Surrogate-model predictions

crystal & symmetry & case & method & remark & result \\
\hline
zinc-blende GaAs & F-43m & N on As's site next to interstitial Cr & ML-HSE06 & shallow levels aren't counted & transition level above valence band (+1/0) 0.82 eV \\
zinc-blende GaSb & - & interstitial Li next to interstitial Mn & ML-HSE06 & shallow levels aren't counted & position of the +2/+1 level above the VBM 0.29 eV \\
monoclinic ZrO2 & - & La_Zr substitutional defect paired with a single Re atom replacing Zr at nearest-neighbour distance & ML-HSE06 & shallow levels aren't counted & -1/-2 level relative to the VBM 4.9 eV \\
α-Al2O3 & R-3c & one Ag atom in place of a host Al atom paired with Si at a site normally held by Al at nearest-neighbour distance & estimated HSE06 & shallow levels aren't counted & transition level above valence band (0/-1) 1.82 eV \\
rhombohedral perovskite LaAlO3 & - & Ge_La-W_Al pair & ML-estimated HSE06 & shallow levels aren't counted & E(-1/-2) − E_VBM 4.66 eV \\
zinc-blende InP & - & one Ni atom in an interstitial position and a single Ga atom replacing P on neighbouring sites & ML-HSE06 & shallow levels aren't counted & energy of the -1/-2 transition above the valence band top 1.28 eV \\
zircon, ZrSiO4 & - & nearest-neighbour configuration of S at a site normally held by O and a single Re atom replacing Si & surrogate HSE06 & shallow levels aren't counted & -1/-2 ionization level above the VBM 5.87 eV \\
cubic BAs & F-43m & La on the B site next to a N interstitial & estimated HSE06 & shallow levels aren't counted & position of the 0/-1 level above the VBM 0.74 eV \\
wurtzite AlN & - & complex of Mn on the Al site and Mn replacing an Al atom & ML-estimated HSE06 & shallow levels aren't counted & transition level above valence band (-1/-2) 3.06 eV \\
wurtzite ZnO & - & single Co interstitial immediately neighbouring an interstitial H atom & surrogate HSE06 & shallow levels aren't counted & thermodynamic +3/+2 level above the valence band 0.73 eV \\
monoclinic HfO2 & P21/c & sodium substituting for hafnium beside copper in place of one hafnium atom & surrogate HSE06 & shallow levels aren't counted & -4/-5 charge-state transition energy above the VBM 2.87 eV \\
bixbyite Sc2O3 & - & complex of In at a Sc site and a Cl atom at an interstitial site & ML-estimated HSE06 & shallow levels aren't counted & transition level above valence band (+1/0) 2.98 eV \\